According to ML-r²SCAN, BaTa₄Ge₄ [#87] has a lowest Drude plasma frequency of 2.3 eV.
At the ML-r²SCAN level, MnNi4Au [F-43m] shows an absorption cross section per unit volume of a small sphere in water from 700 to 1350 nm of 4.5 μm²/μm³.
According to ML-r²SCAN, SrBaZnP2 [Cmc21] has an electron density-of-states effective mass of 0.5 m₀.
At the ML-r²SCAN level, Ti₄Nb₃Mn [#16] shows an ε_1 at 633 nm of -4.
At the ML-r²SCAN level, SrCaGaSiN [#11] shows a vibrational zero-point energy of 42 meV per atom.
At the ML-r2SCAN+U level, Sr2MgZnSe4O16 [R-3] shows an electron effective mass in the ab plane of 0.5 m₀.
According to ML-r²SCAN, LaSmSn14Ir4 [I4/mmm] has an avg. Im ε_inter for λ from 800 to 2500 nm of 40.
At the ML-r²SCAN level, YSc₂Ni₄Sn₂P₂ [#71] shows a resistivity–mean free path product along the best axis of 17 ×10⁻¹⁶ Ω m².
At the ML-r²SCAN level, La6CoRh2 [P21/c] shows a resistivity–mean free path product along the best axis of 26 ×10⁻¹⁶ Ω m².
At the ML-r²SCAN level, tristrontium tungstate (Sr₃WO₆) [#1] shows a m_h* (DOS) of 12 m₀.
According to ML-r2SCAN+rVV10, AgPo [Fm-3m] has an imaginary part of the interband dielectric function at 1 eV of 4.2.
According to ML-r2SCAN+rVV10, BaZn₇Sn₁₆As₁₆ [#99] has a volume per atom of 26 Å³ per atom.
According to ML-r2SCAN+rVV10, ZnSnAs₂(101) [I4̄2d]/ZrSe₂(0001) [P3̄m1] has a potential step due to the interface dipole of -0.6 eV.
According to ML-r²SCAN, RuNb₂O₇F [#65] has a vibrational Helmholtz free energy at 600 K of -36 meV per atom.
At the ML-r2SCAN+U level, SrTiO₂ [#139] shows an imaginary part of the interband dielectric function at 1 eV of 8.
At the ML-r²SCAN level, Ra₅(AsO₄)₂(SO₄)S [#6] shows a ∂E_g/∂p of 63 meV/GPa.
According to ML-r²SCAN, CsYIr₄Ge₂Si₂ [#123] has an imaginary dielectric function ε_2(633 nm) of 13.
At the ML-r²SCAN level, Cr2Mn2C3 [P63/mmc] shows a v_F,rms of 2.3 ×10⁵ m/s.
At the ML-r²SCAN level, TiMoPt [#63] shows a cohesive energy including spin-orbit coupling of 5.7 eV/atom.
According to ML-r²SCAN, Hf₅Co₆Zn [#71] has a lowest Drude plasma frequency of 2.7 eV.
At the ML-r2SCAN+rVV10 shifted to the HSE06 gap level, Rb₂Mg₂S₃ [#12] shows a double refraction at long wavelengths of 0.026.
At the ML-r²SCAN level, SrAuY [#129] shows a net spin moment of 0.00 μB/atom.
At the ML-r²SCAN level, BaLaAg₄ [#47] shows a density of states at the Fermi level of 0.8 per eV per atom.
According to ML-r2SCAN + SOC, Rb2In2HfO6 [C2/m] has a valence-band spin-splitting coefficient α of 0.000 eV Å.
According to ML-r2SCAN+rVV10, K₂GeIBr₃ [#107] has an estimated smallest valence-to-conduction band separation at the same k-point of 1.4 eV.
According to ML-r2SCAN+rVV10, germanium monosulfide (GeS) [#13] has an estimated smallest valence-to-conduction band separation at the same k-point of 0.8 eV.
At the ML-r²SCAN level, Mg₂Ir₂Zn [#71] (remark: probably metallic, and in good metals electrons carry most of the heat) shows a minimal lattice thermal conductivity (k_min) of 0.72 W/(m K).
According to ML-r²SCAN, Zr₃O₃N₂ [#36] has a Fröhlich polaron coupling constant for holes of 2.6.
According to ML-HSE06 + SOC, In0.625Ga0.375As0.875Sb0.125/Al0.1875Ga0.8125Sb on GaAs(001) has an estimated E_g(In₀.₆₂₅Ga₀.₃₇₅As₀.₈₇₅Sb₀.₁₂₅) of 0.36 eV.
According to ML-r²SCAN, CaZrPd₆ [#14] has a minimum unscreened ħω_p over polarizations of 3.6 eV.
According to ML-r2SCAN+rVV10, TiAl(101) on a TiN(001) substrate has an interfacial separation of 2.1 Å.
According to ML-r²SCAN, ErTa2Al3Ni [P-3m1] has a Drude plasma energy (maximum over directions) of 3.0 eV.